# Neural-network predictions for materials that may not exist

We ran ML-r2SCAN meta-GGA on rhombohedral In-Zr-Ra compound InZrRa2 (space group #160) and found that its R at the reflectance dip is 45.3 %. When tetragonal Ti-Ga-Cu compound Ti3Ga2Cu (space group #123) is calculated with ML-r2SCAN meta-GGA, the R at the reflectance dip is 45.8 %. We ran ML-r2SCAN meta-GGA on tetragonal Ba-Sr-Au compound BaSr2Au2 (space group #127) and found that its R at the reflectance dip is 43.4 %. We ran ML-r2SCAN meta-GGA on rhombohedral Sc-Au-Cu-Zn compound Sc4Au2CuZn (space group #166) and found that its R at the reflectance dip is 31.6 %. When tetragonal FPt8 (space group #139) is calculated with ML-r2SCAN meta-GGA, the R at the reflectance dip is 63.6 %. We ran ML-r2SCAN meta-GGA on cubic Ti-Ir-Cu-Zn compound TiIrCuZn (space group #216) and found that its R at the reflectance dip is 44.9 %. When hexagonal Sc-Ni-Mg compound ScNiMg (space group #189) is calculated with ML-r2SCAN meta-GGA, the R at the reflectance dip is 55.4 %. When ScZrIrAg (space group F-43m) is calculated with ML-r2SCAN meta-GGA, the R at the reflectance dip is 32.8 %. When tetragonal Zr-Rh-Ga compound ZrRhGa5 (space group #123) is calculated with ML-r2SCAN meta-GGA, the R at the reflectance dip is 47.6 %. When rhombohedral Hg4SnGeSe4 (space group #166) is calculated with ML-r²SCAN+rVV10, the R at the reflectance dip is 46.7 %. When Hf7Rh5 (space group Immm) is calculated with ML-r2SCAN meta-GGA, the R at the reflectance dip is 39.4 %. When hexagonal cerium antimonide (CeSb2) (space group #194) is calculated with ML-r2SCAN meta-GGA, the R at the reflectance dip is 44.3 %.